{"formula": "Bi2GeSe5", "sg": "Cmc21, orthorhombic", "xc": "ML-r2SCAN+rVV10 and r2SCAN", "largest longitudinal e [C/m²]": 0.90}